Properties predicted by machine learning for possibly hypothetical materials.

* Pm-3m SrTiO3(100) on R3c ZnSnO3(11-20): ML-r²SCAN+rVV10 with HSE06 band edges valence offset (film less substrate) 0.7 eV
* Zr2Ir2Hg (C2/c), neutral Zr vacancy, Zr-rich: ML-r2SCAN meta-GGA defect formation energy 3.3 eV
* film of Co(0001) on CaTiO3(001): ML-r²SCAN+rVV10 with HSE06 band edges electron barrier 0.2 eV
* (112)-oriented TeOBr4 surface (I4): ML-r2SCAN meta-GGA ionization energy 6.9 eV
* Lu4TiN4 (I4/m), (001) surface: ML-RPBE adsorption energy of OH by RPBE -2.0 eV
* ZrU2V4RhS13 (R3m): ML-r2SCAN meta-GGA phonon-limited resistivity at 300 K 202 μΩ cm
* Re2SeS3 (P3m1), S–Se exchange defect, charge: 0: ML-r²SCAN+rVV10 energy to exchange two nearby atoms -0.1 eV
* CdAlAsSe (R3m), Al_Cd center: ML-HSE06 hybrid DFT (remark: further charges may be stable) transition level above valence band (+1/0) 2.0 eV
* B22P3S4 (R-3m): ML-r²SCAN+rVV10 mean lattice thermal conductivity with one isotope of each element at 300 K by the Boltzmann equation in r2SCAN 99 W/(m K)
* monolayer MoSe2 on Td-MoTe2: ML-r²SCAN+rVV10 unrelaxed work of separation 0.3 J/m²
* LaMg (Pm-3m): ML-r2SCAN meta-GGA (remark: without LO-TO splitting) top optical phonon 189 cm-1
* YBO3(100)/FeSe2(001): ML-r²SCAN+rVV10 (remark: this method failed a lab check) work of separation 1.0 J/m²
* amorphous Ni80Nb14B6: ML-r2SCAN meta-GGA (remark: a learned potential made the glass) density 8.9 g/cm³
* BaGa2PSe6 (R3m): ML-HSE06 hybrid DFT electronic permittivity 5.8
* Na2Sn2Bi2Sb5As (Pm): ML-r2SCAN meta-GGA shear modulus 13 GPa
* CaZnSnN2 (P321): ML-r2SCAN meta-GGA static permittivity 20
* Nb2O5 (C2/m), interstitial Co: an ML model of the study of a defect (r²SCAN, against HSE06's band edges) (remark: further charges may be stable) defect's formation energy in mid-gap, under the growth that favours it -1.0 eV
* AlWN3 (P2_1/m), Si_Al center: ML-r²SCAN with HSE06 band edges (remark: further charges may be stable) transition level above valence band (+1/0) 2.3 eV
* Hf3Sc2In4SbN7 (Cm): ML-r2SCAN meta-GGA phonon-limited resistivity at 300 K 28 μΩ cm
* Sn (I4_1/amd), isolated Ga impurity: ML-r2SCAN meta-GGA heat of solution from its element 0.3 eV
* (110)-oriented PrZnIn3 surface (Cmmm): ML-RPBE adsorption energy of S by RPBE -1.6 eV
* amorphous Si82Zr18 oxynitride with 50% N: ML-r²SCAN+rVV10 (remark: a learned potential made the glass) density 3.3 g/cm³
* (311)-oriented Sc2OsAu surface (Fm-3m): ML-r²SCAN+rVV10 work function 3.6 eV
* (11-20)-oriented NiSnO3 surface (R3c): ML-r²SCAN+U ionization energy 6.7 eV
* Li2O (Fm-3m), interstitial H: ML-r²SCAN with HSE06 band edges (remark: further charges may be stable) transition level above valence band (+1/0) 4.2 eV
* a-Sm0.6Ti0.4O1.7 in contact with Ge7Sn: ML-r²SCAN with hybrid band edges (remark: a learned potential made the glass; this method failed a lab check; 4f levels left out) electron barrier 2.6 eV
* Zn3Ga2BiNO6 (Pmc2_1), at T = 300 K: ML-r2SCAN meta-GGA isotopically pure lattice thermal conductivity 8 W/(m K)
* Ac2CdBr8 (C2/m): ML-G0W0 with spin-orbit coupling estimated band gap 5.0 eV
* (100)-oriented CsCdInAs2 surface (Pnma): ML-r²SCAN+rVV10 ionization energy 3.0 eV
* solid solution of tellurium in molybdenum at a temperature of 750 K: ML-r2SCAN meta-GGA free energy of segregation to grain boundaries -1.3 eV
* (101)-oriented Sr2ReTcO6 surface (Imma): ML-r2SCAN meta-GGA surface energy 1.4 J/m2
* a-TiO2-SiO2-Ta2O5 (molar ratio 63:28.3:8.7): ML-r2SCAN meta-GGA (remark: a learned potential made the glass) static dielectric constant 16